Properties predicted by machine learning for real and hypothetical materials

* Fr₂PtSe₂ in Immm, vacancy on the selenium sublattice, defect formation energy minimized over growth conditions: ML-r2SCAN+rVV10 with HSE06 band edges (remark: further charges may be stable) formation energy with the Fermi level at midgap 1.69 eV
* BaV(CeO4)2 in I-4m2, at 300 K: ML-DFT (r2SCAN) lattice thermal conductivity κl in the absence of isotopic disorder 3.08 W m-1 K-1
* ZrSiS/1L-WSe₂ contact: ML-r2SCAN+rVV10 with HSE06 band edges (remark: this method failed a lab check) n-type Schottky barrier height 1.35 eV
* K on Ga2AsSb(001): ML-DFT (r2SCAN) specific interfacial energy -0.51 J m-2
* amorphous As35Se65: ML-r2SCAN+rVV10 (remark: a learned potential made the glass) E_form -0.02 eV per atom
* LaNbO₄(110) on top of CaZnF₄(101): ML-r2SCAN+rVV10 with HSE06 band edges VBO (film − the substrate) 2.36 eV
* Ag₃SF₆ in Cmc2₁: ML-r2SCAN+rVV10 (remark: without LO-TO splitting) maximum zone-center phonon frequency (no LO-TO splitting) 832 cm-1
* NbSF3 in Pm: ML-r2SCAN+rVV10 electron effective mass m* 2.76 mₑ